Neither calculated nor measured, every value below is a machine-learned model's estimate of what the named method would find. Some random noise has been added.

The ML-HSE06 result for the pairwise binding energy of a pair of adjacent defects in ZrSiO4 (I41/amd) comprising interstitial Ta and the Ag_Si substitutional defect (remark: all defects neutral) is 9.7 eV.
When the centre in bulk 2H-MoS2 resulting from the capture of Ru at an interstitial site by a single S vacancy (remark: all defects neutral) is treated with ML-HSE06, the pairwise binding energy is 1.5 eV.
Modelling a pair of adjacent defects in monoclinic ZrO2 comprising Pd on the Zr sublattice and a single Pt atom replacing Zr with ML-HSE06, one finds that the binding energy (cost of moving the two defects far apart, all species neutral) is 0.7 eV.
In this work, the pair binding energy (energy of the isolated neutral defects minus that of the neutral pair) for the Na interstitial as a nearest neighbour of a single Bi atom replacing O in rutile SnO2 at the ML-HSE06 level is 0.6 eV.
This section concerns an interstitial Li atom immediately neighbouring one Pd atom in an interstitial position in orthorhombic Si2N2O, whose defect-pair binding energy (all species neutral, positive for attraction) in ML-HSE06 is 1.62 eV.
We report the ML-HSE06 complex binding energy (sum of the two neutral formation energies minus that of the neutral pair) for one Au atom in place of a host Si atom directly beside S occupying one C site in 4H-SiC as about 3.6 eV.
The ML-HSE06 number for the defect-pair binding energy of a single vanadium atom replacing In and a single P vacancy on neighbouring sites in InP (remark: all defects neutral) is about 0.5 eV.
The predicted binding energy (drop in energy from two distant neutral defects to one neutral pair) for an extra S atom on the monolayer in the first coordination shell of the Mn_W substitutional defect in monolayer WS2, using ML-HSE06, is 1.2 eV.
Method: ML-HSE06; property: pair dissociation energy (energy needed to split the neutral pair into isolated neutral defects); structure: substitutional Mn on the Ge site and interstitial Ru in adjacent positions in the GeO2 (P42/mnm) lattice; value: 4.0 eV.
Based on ML-HSE06, the pair binding strength (energy by which the neutral pair lies below its separate neutral constituents) for monolayer MoS2 with one Co atom adsorbed on the sheet sitting right next to As at a site normally held by S is estimated at about 2.17 eV.
This section concerns the B_i defect adjacent to one Al atom in place of a host C atom in diamond, whose defect binding energy (pair and separate parts all uncharged, positive means bound) in ML-HSE06 is about 8.2 eV.
Within ML-HSE06, the neutral complex binding energy for a single B interstitial and Bi on the O sublattice in adjacent positions in the hafnon, HfSiO4 lattice comes to about 3.5 eV.
The ML-HSE06 result for the binding energy (separated minus paired, all defects neutral) of an extra Zr atom between lattice sites adjacent to one H atom in an interstitial position in zinc-blende InP is 2.0 eV.
